# Predictions of a model fitted to DFT for known or invented materials (not simulated directly)

Compound; Space group; System; Method; Ionization potential [eV]
Zn2BAsN4; Pmn21; (110) surface plane; ML-DFT-r2SCAN; 5.6
CaSiO3; Ibam; (010) surface; ML-DFT-r2SCAN; 6.1
K2ZnGeTe4; I-42m; (110) surface plane; ML-r2SCAN+rVV10; 3.3
ThZr2F12; C2/m; (100) surface; ML-DFT-r2SCAN; 10.3
Rb2NaPdF6; I4/mmm; (107) surface plane; ML-DFT-r2SCAN; 5.8
LiBaLaS3; C2/m; (91-1) surface plane; ML-DFT-r2SCAN; 4.9
La2SbAs; I-42d; (001) surface plane; ML-r2SCAN+rVV10; 4.1
Ge4Ni3O8; Cmmm; (101) surface plane; ML-DFT-r2SCAN; 5.0
LuMg31ScZn2O36; P2/m; (110) surface plane; ML-DFT-r2SCAN; 4.8
Au3Fe(NO2)4(NO3)16; P-1; (10-2) surface plane; ML-r2SCAN+rVV10; 7.8
MgNi2O3; Fm-3m; (331) surface plane; ML-DFT-r2SCAN; 4.7
InVO3; C2/m; (001) surface plane; ML-r2SCAN+rVV10; 4.7